All results below come from a machine-learned surrogate that estimates what the named method would give; none is a calculation or measurement. Some random noise has been added.

What does estimated HSE06 give for the defect-defect binding energy of SiGe, ordered as zinc blende (the real alloy is random) containing the Ru-on-Ge substitution and the Zr interstitial as nearest neighbours (remark: all defects neutral)? 1.8 eV.
This section concerns Ge (Fd-3m) containing an extra O atom between lattice sites attached to a vacancy with three Ga on neighbouring lattice sites (remark: all defects neutral), whose stepwise interstitial binding energy in estimated HSE06 is 3.46 eV.
Within estimated HSE06, the defect-pair binding energy for F substituting for Si with Li on the Ge sublattice as its nearest neighbour in SiGe (remark: all defects neutral) comes to 3.64 eV.
For Li on a host lattice site directly beside an extra O atom between lattice sites in germanium, the binding energy (cost of moving the two defects far apart, all species neutral) expected from estimated HSE06 is 1.43 eV.
Estimated interstitial detachment energy (cost of moving the added interstitial far from the cluster, all species neutral) for an interstitial vanadium atom attached to a vacancy decorated with four Ga on adjacent substitutional sites in silicon (estimated HSE06): about 2.0 eV.
For the vacancy-centred Se2V cluster in silicon after capturing an extra O atom between lattice sites, we find the estimated HSE06 capture energy (drop in energy on adding one neutral interstitial to the neutral cluster) to be 2.9 eV.
With estimated HSE06, the defect-pair binding energy for a complex of substitutional Nb on the Si site and a single N atom replacing Ge at nearest-neighbour separation in SiGe, ordered as zinc blende (the real alloy is random) (remark: all defects neutral) is about 2.4 eV.
Here the neutral binding energy (referenced to the two isolated neutral defects, positive if pairing is favoured) for interstitial Cu in the first coordination shell of a single In atom replacing Ge in germanium is given by estimated HSE06 as about 1.1 eV.
For the pairing energy (isolated neutral defects minus neutral pair, positive if bound) of Li occupying one Si site paired with Pt substituting for Si at nearest-neighbour distance in Si, estimated HSE06 yields 1.2 eV.
Here the defect-pair binding energy (all species neutral, positive for attraction) for a defect pair in germanium with one Te atom in place of a host Ge atom next to Zr at an interstitial site is given by estimated HSE06 as 1.01 eV.
For a complex of an extra Cr atom between lattice sites and La on a host lattice site at nearest-neighbour separation in silicon, we find the estimated HSE06 binding energy (cost of moving the two defects far apart, all species neutral) to be 2.3 eV.
In the case of one Pd atom in an interstitial position as a nearest neighbour of one F atom in place of a host Si atom in Si (Fd-3m), the neutral binding energy (referenced to the two isolated neutral defects, positive if pairing is favoured) from estimated HSE06 is 2.9 eV.
Turning to the defect in Ge made by adding the Na interstitial to a single Te4V defect, the estimated HSE06 interstitial binding energy (relative to the existing neutral cluster and a distant neutral interstitial, positive if bound) amounts to 0.7 eV.
Estimated stepwise interstitial binding energy for the complex formed when the N interstitial joins a vacancy decorated with three S on adjacent substitutional sites in Si (remark: all defects neutral) (estimated HSE06): 1.6 eV.
In the case of a complex of one vacancy and one Zn and one Sb on adjoining lattice sites in Si (remark: all defects neutral), the total binding energy from estimated HSE06 is about 3.6 eV.
